| Formula | Space group | System | Functional | Remark | Result |
|---|---|---|---|---|---|
| Cs4Na2ScGaF12 | No. 166 | - | ML-DFT-r2SCAN | - | average electron effective mass 1.30 m_e |
| NbNi9GeB2 | No. 26 | - | ML-DFT-r2SCAN | - | ΔEf -0.28 eV per atom |
| Nb3Sn3As2 | P-3 | - | ML-DFT-r2SCAN | without LO-TO splitting | highest phonon wavenumber at q = 0 (without LO–TO splitting) 263 cm⁻¹ |
| Ca5Nb4Se15 | P-3c1 | Ca migration by the vacancy mechanism, charge: 2, path: the easiest | ML-HSE06 on a learned potential's paths | - | E_mig 0.77 eV |